crystal & symmetry & system & functional & remark & result \\
\hline
Ga2AlCa12BN12 & P3m1 & - & ML-r2SCAN & - & static k value 14.4 \\
C (001) (diamond type) covered by Ir (001) & - & - & ML-r²SCAN+rVV10 with HSE06 band edges & - & n-type Schottky barrier 4.47 eV \\
RhSr2Se4 & I4_1/acd & Rh/Sr site exchange, charge: 0 & ML-r2SCAN & - & E_f (close antisite pair) 2.99 eV \\
CdMgBaSb2 & Pnma & - & ML-r²SCAN and r²SCAN+rVV10 & - & ε_inf 11.7 \\
NaV2O5 & P-1 & (11-1) surface & ML-r2SCAN & - & valence band maximum below the vacuum level 5.45 eV \\
LaAu4 & P21/m & - & ML-r2SCAN & - & intraband plasma frequency 3.79 eV \\
Sn7CrHg8Cu16Se8S24 & Cm & - & ML-r²SCAN+rVV10 & - & formation energy -0.34 eV atom⁻¹ \\
Pmn21 WTe2(001) on I4/mmm ZrAl3(001) & - & - & ML-r²SCAN+rVV10 & this method failed a lab check & ideal work of separation (W_sep) 0.93 J m-2 \\
TiHgCu2S4 & Cc & - & ML-r²SCAN and HSE06 & - & ε_inf 7.92 \\
YAsO4 (yttrium arsenate) & C2/c & V_O center & ML-HSE06 & further charges may be stable & ε(0/+) − Ev 1.79 eV \\
O in Ta at 650 K & - & - & ML-r2SCAN & - & free energy of solute segregation to grain boundaries -1.37 eV \\
TiMgSr2O5 & P4_122 & - & ML-r²SCAN+U & - & ε_inf 3.97 \\
Os4Ir8Al3Ta9 & I4_1/amd & (111) slab & ML-r2SCAN & - & WF 4.45 eV \\
ZnP2 (zinc diphosphide) & P2_1/c & Cr_P center & an ML model of the study of a defect (r²SCAN, against HSE06's band edges) & further charges may be stable & defect formation energy at mid-gap under the most favorable growth conditions 2.80 eV \\
CdSiP2 & P-4m2 & Cd vacancy & ML-HSE06 & further charges may be stable & ε(-/0) − Ev 0.30 eV \\
Cd4SrO5 & I4/m & - & ML-r²SCAN+rVV10 & - & predicted energy gap 0.73 eV \\
Sr3Sn2O7 & I4/mmm & - & ML-r²SCAN+rVV10 & - & electron effective mass m* 0.36 m₀ \\
Cu (111) [Fm-3m] deposited on BaAl2O4 (0001) [P6_322], fit 2 & - & - & ML-r²SCAN+rVV10 & this method failed a lab check & ideal work of separation (W_sep) 1.13 J m-2 \\
Mg3Rh2Ag3 & P-62m & - & ML-r2SCAN & - & intrinsic resistivity at 300 K 8.0 μΩ-cm \\
Ta2Li2OSeF8 & P4/n & - & ML-r2SCAN & without LO-TO splitting & top zone-centre optical mode 865 cm^-1 \\
LaCaPO & R-3m & (01-18) surface & ML-r2SCAN & - & valence band maximum below the vacuum level 3.47 eV \\
Ca solute in Cu at 500 K & - & - & ML-r2SCAN & - & free energy of solute segregation to grain boundaries -1.39 eV \\
BeNaN & P2_1/c & V_N center & ML-DD-RSH-CAM & further charges may be stable & ε(0/+) − Ev 3.55 eV \\
SrWO4 (strontium tungstate) & I4_1/a & - & ML-HSE06 & - & static k value 8.9 \\
HfO2/TaPb interface & - & - & ML-r2SCAN & a learned potential made the glass; this method failed a lab check & metal gate effective work function 4.22 eV \\
C20H32CoN10O8 & P-1 & - & ML-r²SCAN+rVV10 & - & valence-band hole effective mass 24.9 m₀ \\
amorphous Al58Zr22Ca20 oxide & - & - & ML-r²SCAN+rVV10 & a learned potential made the glass & elastic modulus 119 GPa \\
Ba8Al10O5(ScO3)12 & P-1 & O vacancy & ML-HSE06 & further charges may be stable & ε(-/0) − Ev 5.35 eV \\
Zn2Al & I4_1/amd & - & ML-r2SCAN & - & intraband plasma frequency 8.91 eV \\
MgNbB4 & P6/mmm & neutral B vacancy, B-rich & ML-r2SCAN & - & E_form 1.98 eV \\
GaFrTe2 & I4/mcm & - & ML-r²SCAN+rVV10 & - & formation energy -0.83 eV atom⁻¹ \\
Ga3Ni12V & Fm-3m & - & ML-r2SCAN & - & formation energy -0.27 eV atom⁻¹ \\